ML estimates for materials that may not exist.

monoclinic CdSiNP (Cc), N monovacancy / ML-r²SCAN with HSE06 band edges (remark: further charges may be stable) / (0/-) level relative to the valence band maximum 1.89 eV
monoclinic B22H28F2O9 (C2) / ML-r²SCAN+rVV10 / effective mass (holes) 16.3 m₀
NiOs on amorphous Al2O3 / ML-DFT (r2SCAN) (remark: a learned potential made the glass; this method failed a lab check) / effective work function of the metal on the dielectric 4.47 eV
MgNi4O8 (R-3m) / ML-r²SCAN+U / bulk modulus B 121 GPa
MnPtSb (F-43m), (110) surface / ML-DFT (r2SCAN) / surface energy σ 1.13 J/m²
tetragonal intermetallic TiFeAg2 (P4/nmm) / ML-DFT (r2SCAN) / predicted energy gap 0.00 eV
In0.1875Al0.375Ga0.4375As/Al0.3125Ga0.6875As0.875P0.125 on InP(110) / ML-HSE06+SOC (remark: this method failed a lab check) / VBO (In0.1875Al0.375Ga0.4375As relative to Al0.3125Ga0.6875As0.875P0.125) -0.06 eV
monoclinic W6BiTe17 (tungsten bismuth telluride) (C2) / ML-r²SCAN+U+rVV10 and PBEsol+U / ε_∞ 16.6
monoclinic Ho2O2(SO4) (C2/c) / ML-hybrid DFT (HSE06) / ε_∞ 3.37
NaWC2 (Fd-3m), (111) surface / ML-DFT (r2SCAN) / work function φ 2.79 eV
monoclinic intermetallic Rh8Pt2Sn (C2/m) / ML-DFT (r2SCAN) / shear elastic modulus 110 GPa
Ti2AlN on CdSe(0001) / ML-DFT (r2SCAN) / specific interfacial energy -1.24 J/m²
cubic Mg2Zr7Si8O32 (F-43m), Zr monovacancy / ML-r²SCAN with HSE06 band edges (remark: further charges may be stable) / (+/0) level relative to the valence band maximum 1.21 eV
LiZnGaAs2 (P-4m2), Li vacancy / ML-hybrid DFT (HSE06) (remark: further charges may be stable) / (+/0) level relative to the valence band maximum 0.01 eV
MgZnPdO4 (Imma) / ML-hybrid DFT (HSE06) / predicted energy gap 2.30 eV
Hf3TiSn4O12 (R-3) / ML-DFT (r2SCAN) / ε(0) 18.3
tetragonal intermetallic Ba2MgPd4Bi3 (P-4m2) / ML-hybrid DFT (HSE06) / predicted energy gap 0.00 eV
hexagonal MgBeNb2VC2 (P63/mmc) / ML-DFT (r2SCAN) / bulk resistivity at room temperature 33.6 micro-ohm cm
hexagonal MoSeS (P-6m2), Fe-for-Mo substitution / ML-r²SCAN+rVV10 with HSE06 band edges (remark: further charges may be stable) / (+/0) level relative to the valence band maximum 0.33 eV
ErSi on ZnO(10-10) / ML-r²SCAN with HSE06 band edges (remark: this method failed a lab check; 4f levels left out) / n-type Schottky barrier -0.31 eV
monoclinic CaZn2F6 (calcium zinc fluoride) (C2/m), neutral F monovacancy, F-rich growth conditions / ML-DFT (r2SCAN) / ΔE_f 5.69 eV
Sr2O(CN2) (R-3m) / ML-DFT (r2SCAN) / bulk modulus B 69 GPa
monoclinic USc2O6 (uranium scandium oxide) (C2/c) / ML-r²SCAN and r²SCAN+rVV10 / ε_∞ 4.96
orthorhombic intermetallic BaAg5In (Pnma), interchange of one Ag atom and one In atom, charge: 0 / ML-DFT (r2SCAN) / ΔE for site exchange of a nearby atom pair 0.17 eV